Surrogate-model predictions for known or invented materials (not first-principles results).

| Compound | Symmetry | Theory | Bulk modulus [GPa] |
|---|---|---|---|
| HfGaAlSi | I-4m2, No. 119 | ML-r2SCAN | 118 |
| Cs3DyAs2S8 | C2/c, No. 15 | ML-r2SCAN+rVV10 | 20.0 |
| As2IrSe3 | R3m | ML-r2SCAN+D4 | 50.1 |
| CuBeSbO4 | Cmcm | ML-r2SCAN | 162 |
| Ru2Al | Fd-3m, No. 227 | ML-PBEsol | 242 |
| Tm5Ir3Al | I41/acd, No. 142 | ML-PBEsol | 103 |
| Se3Be2Si2Sb2 | P-3m1, No. 164 | ML-r2SCAN | 32.5 |
| Li4Pd3Ga | P-62m, No. 189 | ML-r2SCAN | 70 |
| HfNb2Pt | Immm, No. 71 | ML-r2SCAN+rVV10 | 195 |
| Ge5H12CdCl3N | Cc, No. 9 | ML-r2SCAN+rVV10 | 11.0 |
| CaSc2Al | C2/m, No. 12 | ML-r2SCAN | 44.3 |
| Sc2PtS | Cmcm, No. 63 | ML-r2SCAN | 116 |
| YFe2Cu2P2O12 | C2/c, No. 15 | ML-r2SCAN | 151 |
| CoSb7Te16F48 | P1 | ML-r2SCAN+rVV10 | 20.6 |
| Ba4Ir4Ge19 | I-42m | ML-r2SCAN | 82 |
| Ca4Ga6O13 | P1, No. 1 | ML-PBEsol | 78 |